Properties predicted by machine learning for real and hypothetical materials (not simulated directly)

compound & theory & remark & electron barrier from the first layer into the second [eV] \\
\hline
LaAlO$_{3}$/LaLuO$_{3}$ heterostructure, (001) orientation, at the in-plane lattice constant of PbHfO$_{3}$ & an ML model of a dielectric-dependent hybrid + spin-orbit coupling & this method failed a lab check & 1.71 \\
PbSnO$_{3}$/KTa$_{0.75}$Nb$_{0.25}$O$_{3}$ heterostructure, (001) orientation, at the in-plane lattice constant of LaInO$_{3}$ & an ML model of a dielectric-dependent hybrid + spin-orbit coupling & this method failed a lab check & -0.12 \\
PbTiO$_{3}$/KTa$_{0.75}$Nb$_{0.25}$O$_{3}$ heterostructure, (001) orientation, at the in-plane lattice constant of NaSbO$_{3}$ & an ML model of a dielectric-dependent hybrid + spin-orbit coupling & this method failed a lab check & -0.18 \\
NaSbO3/Sr0.5Pb0.5TiO3 on SrHf0.5Ti0.5O3(001) & an ML model of a dielectric-dependent hybrid + spin-orbit coupling & this method failed a lab check & 1.37 \\
KTaO3/Ba0.5Sr0.5Sn0.5Ti0.5O3 on SrTiO3(001) & an ML model of a dielectric-dependent hybrid + spin-orbit coupling & this method failed a lab check & 1.42 \\
NaTaO$_{3}$/PbSnO$_{3}$ heterostructure, (001) orientation, at the in-plane lattice constant of PbTiO$_{3}$ & an ML model of a dielectric-dependent hybrid + spin-orbit coupling & this method failed a lab check & -0.35 \\
Ba$_{0.5}$Pb$_{0.5}$TiO$_{3}$/Ba$_{0.5}$Pb$_{0.5}$HfO$_{3}$ heterostructure, (001) orientation, at the in-plane lattice constant of KTaO$_{3}$ & an ML model of a dielectric-dependent hybrid + spin-orbit coupling & this method failed a lab check & 0.96 \\
β-AlIn0.25Ga0.75O3/β-AlGaO3 on β-Al0.5Ga1.5O3(001) & an ML model of a dielectric-dependent hybrid + spin-orbit coupling & this method failed a lab check & 0.41 \\
BaTiO3/BaHf0.25Ge0.75O3 on Ba0.5Pb0.5TiO3(001) & an ML model of a dielectric-dependent hybrid + spin-orbit coupling & this method failed a lab check & 0.10 \\
β-AlIn$_{0.25}$Ga$_{0.75}$O$_{3}$/β-Al$_{0.25}$In$_{0.25}$Ga$_{1.5}$O$_{3}$ heterostructure, (−201) orientation, at the in-plane lattice constant of β-Al$_{1.5}$Ga$_{0.5}$O$_{3}$ & an ML model of a dielectric-dependent hybrid + spin-orbit coupling & this method failed a lab check & -0.54 \\
β-Al$_{0.75}$In$_{0.5}$Ga$_{0.75}$O$_{3}$/β-Al$_{0.25}$In$_{0.25}$Ga$_{1.5}$O$_{3}$ heterostructure, (001) orientation, at the in-plane lattice constant of β-Ga$_{2}$O$_{3}$ & an ML model of a dielectric-dependent hybrid + spin-orbit coupling & this method failed a lab check & -0.03 \\
Ca$_{0.5}$Pb$_{0.5}$SnO$_{3}$/NaNbO$_{3}$ heterostructure, (001) orientation, at the in-plane lattice constant of KTaO$_{3}$ & an ML model of a dielectric-dependent hybrid + spin-orbit coupling & this method failed a lab check & -0.95 \\
yttrium scandate–Ca₀.₅Pb₀.₅Hf₀.₇₅Ti₀.₂₅O₃ heterointerface, coherently strained to (001)-oriented BiAl₀.₇₅Sc₀.₂₅O₃ & an ML model of a dielectric-dependent hybrid + spin-orbit coupling & this method failed a lab check & -2.26 \\
PbTiO$_{3}$/BiScO$_{3}$ heterostructure, (001) orientation, at the in-plane lattice constant of LaScO$_{3}$ & an ML model of a dielectric-dependent hybrid + spin-orbit coupling & this method failed a lab check & 0.87 \\
β-(Al$_{0.75}$Ga$_{0.25}$)$_{2}$O$_{3}$/β-AlGaO$_{3}$ heterostructure, (010) orientation, at the in-plane lattice constant of β-Al$_{0.75}$In$_{0.25}$GaO$_{3}$ & an ML model of a dielectric-dependent hybrid + spin-orbit coupling & this method failed a lab check & -0.38 \\
PbZrO$_{3}$/LaScO$_{3}$ heterostructure, (001) orientation, at the in-plane lattice constant of LaScO$_{3}$ & an ML model of a dielectric-dependent hybrid + spin-orbit coupling & this method failed a lab check & 1.96 \\
β-Al0.75Ga1.25O3/β-Al1.25Ga0.75O3 on β-Al1.25In0.25Ga0.5O3(−201) & an ML model of a dielectric-dependent hybrid + spin-orbit coupling & this method failed a lab check & 0.46 \\
KTa$_{0.25}$Nb$_{0.75}$O$_{3}$/BiGaO$_{3}$ heterostructure, (001) orientation, at the in-plane lattice constant of PbZr$_{0.5}$Sn$_{0.5}$O$_{3}$ & an ML model of a dielectric-dependent hybrid + spin-orbit coupling & this method failed a lab check & 0.55 \\
PbHf$_{0.5}$Ge$_{0.5}$O$_{3}$/Sr$_{0.5}$Pb$_{0.5}$Hf$_{0.5}$Ti$_{0.5}$O$_{3}$ heterostructure, (001) orientation, at the in-plane lattice constant of SrSnO$_{3}$ & an ML model of a dielectric-dependent hybrid + spin-orbit coupling & this method failed a lab check & 0.26 \\
NaSbO$_{3}$/LaScO$_{3}$ heterostructure, (001) orientation, at the in-plane lattice constant of CaHf$_{0.25}$Sn$_{0.75}$O$_{3}$ & an ML model of a dielectric-dependent hybrid + spin-orbit coupling & this method failed a lab check & 3.70 \\
LaAl0.25Sc0.75O3/PbHfO3 on SrZr0.5Hf0.5O3(001) & an ML model of a dielectric-dependent hybrid + spin-orbit coupling & this method failed a lab check & -1.94 \\
Sr$_{0.5}$Pb$_{0.5}$Hf$_{0.75}$Sn$_{0.25}$O$_{3}$/AgNbO$_{3}$ heterostructure, (001) orientation, at the in-plane lattice constant of SrTiO$_{3}$ & an ML model of a dielectric-dependent hybrid + spin-orbit coupling & this method failed a lab check & -1.95 \\
La$_{0.5}$Y$_{0.5}$Al$_{0.5}$In$_{0.5}$O$_{3}$/NaTa$_{0.5}$Sb$_{0.5}$O$_{3}$ heterostructure, (001) orientation, at the in-plane lattice constant of YLuO$_{3}$ & an ML model of a dielectric-dependent hybrid + spin-orbit coupling & this method failed a lab check & -1.63 \\
β-Al1.25In0.25Ga0.5O3/β-Al0.5Ga1.5O3 on β-In0.5Ga1.5O3(010) & an ML model of a dielectric-dependent hybrid + spin-orbit coupling & this method failed a lab check & -0.31 \\